Approximate values from a learned model for real and hypothetical materials

Q: What does ML-DFT (r2SCAN) give for Zr2Cr4Ag3Sb (P2/m)?
A: The shear modulus is 43 GPa.

Q: What does ML-r2SCAN with hybrid band edges give for amorphous Hf0.8Zr0.2O1.22N0.52 on 4H-SiC (remark: a learned potential made the glass; this method failed a lab check)?
A: The electron barrier is 0.0 eV.

Q: What does ML-DFT (r2SCAN) give for a (10-17)-oriented LaTa₂Fe₉ surface (R-3m)?
A: The work function is 3.6 eV.

Q: What does ML-r2SCAN with hybrid band edges give for the a-Si₀.₈Ga₀.₂O₁.₆₃N₀.₁₈/GaN interface (remark: a learned potential made the glass; this method failed a lab check)?
A: The electron barrier is 3.0 eV.

Task: estimate the ML-r2SCAN with HSE06 band edges result for ZnO(000-1) covered by ScIn₃ (remark: this method failed a lab check).
Answer: electron barrier 0.1 eV

Task: estimate the ML-RPBE result for a (0001)-oriented Sb₂PoSe₂ surface (R3m).
Answer: adsorption energy of S by RPBE 1.0 eV

Q: What does ML-DFT (r2SCAN) give for NaZnSiO₃(OH) (P2₁2₁2₁)?
A: The bulk modulus is 74 GPa.

Task: estimate the ML-r2SCANh result for KCaThO₃(OH) (P2₁).
Answer: static dielectric constant 14

Q: What does ML-r2SCAN+rVV10 give for ThZn₂Sn₂ (P4/nmm)?
A: The estimated band gap is 0.0 eV.

Task: estimate the ML-r2SCAN+U and HSE06 result for CeYAlClO₄ (P2₁).
Answer: electronic permittivity 3.6

Task: estimate the ML-r2SCAN with HSE06 band edges result for fluorine substituting for sulfur in Tb₃ScS₆ (Ia-3) (at the chemical potential limit most favorable to the defect) (remark: further charges may be stable).
Answer: formation energy with Fermi level in mid gap 0.1 eV

Task: estimate the ML-r2SCAN+rVV10 with HSE06 band edges result for SiC₂N₄(110) covered by ScNiSb(110).
Answer: valence offset (film less substrate) 2.7 eV